Machine-learning estimates for materials that may not exist.

We ran ML-r2SCAN on orthorhombic Ni2Co2MgPrH7 (space group Fddd, orthorhombic) and found that its energy of formation is -0.25 eV per atom.
When Pm on Ca's site in CaSiO3 (space group P21/c) is calculated with ML-r2SCAN with HSE06 band edges (remark: further charges may be stable; 4f levels left out), the transition level above valence band (0/-1) is 6.31 eV.
When amorphous Ge31P11Se20Te38 is calculated with ML-r2SCAN+rVV10 (remark: a learned potential made the glass), the density is 4.87 g/cm³.
When tetragonal Nb9Fe2Ga (space group P4/mmm, tetragonal) is calculated with ML-r2SCAN, the estimated band gap is 0.00 eV.
We ran ML-r2SCAN+rVV10 on amorphous Si0.48Hf0.43Al0.09O1.955 (remark: a learned potential made the glass) and found that its Young's modulus is 92 GPa.
When the (310) surface of Lu2MgTe4 (space group Fd-3m) is calculated with ML-r2SCAN+rVV10, the surface energy is 0.65 J/m².
We ran ML-r2SCAN with HSE06's shift on amorphous Si0.8B0.2OxNy (N/(N+O) = 0.43) (remark: a learned potential made the glass; this method failed a lab check) and found that its estimated Tauc gap is 5.20 eV.
We ran ML-r2SCAN with hybrid band edges on the a-La0.6Al0.4O1.5/monolayer WSe2 heterojunction (remark: a learned potential made the glass; this method failed a lab check) and found that its electron barrier is 2.76 eV.
When orthorhombic Mo2O5 (space group Cmmm, orthorhombic) is calculated with ML-r2SCAN, the estimated band gap is 0.00 eV.
When a dilute Mn solute in Zr (space group P63/mmc) is calculated with ML-r2SCAN, the heat of solution from its element is 0.36 eV.
When the monolayer PtS2/VSe2 interface is calculated with ML-r2SCAN+rVV10 with HSE06 band edges (remark: this method failed a lab check), the electron barrier is 0.94 eV.
We ran ML-r2SCAN+rVV10 with HSE06 band edges on P-3m1 SiTe2(0001) on I4/mcm KN3(100) (remark: this method failed a lab check) and found that its electron barrier is 4.26 eV.